Estimates from a network trained on simulations

| Formula | Space group | Method | Efficiency of an ideal solar cell 0.5 μm thick by direct absorption [%] |
|---|---|---|---|
| Pa2AsPO10 | P1, triclinic | ML-r²SCAN shifted to the HSE06 gap | 0.0 |